# Predictions of a model fitted to DFT for possibly hypothetical materials

Compound	Symmetry	System	Method	Result
Fe3Ir4	C2/m	neutral Fe vacancy	ML-r2SCAN	M_tot(with vacancy) − M_tot(pristine) 2.685 μB
SrRhV3	P4/nmm	-	ML-r2SCAN	product of bulk resistivity and mean free path (ρ0λ) along the optimal axis 19.7 ×10⁻¹⁶ Ω m²
NiC₄N₆	P4₂/mnm	-	ML-r2SCAN	Debye temperature from the mean phonon frequency 1264 K
Cs₃RbNa₂H₆	C2/m	-	ML-r2SCAN+rVV10 shifted to the HSE06 gap	Abbe coefficient 15.8
LaMgGeSn₂	I-4m2	-	ML-r2SCAN	imaginary part of the dielectric constant due to interband transitions at 2 eV 21.3
Ni2MnSb	Fm-3m	-	ML-r2SCAN	stiffness coefficient c11 156 GPa
SrYSi₄N₇	P6₃mc	-	ML-r2SCAN	hole polaron effective mass 3.60 m_e
BaAu4P12	Im-3	-	ML-r2SCAN	rms electron group velocity at EF 3.54 ×10⁵ m/s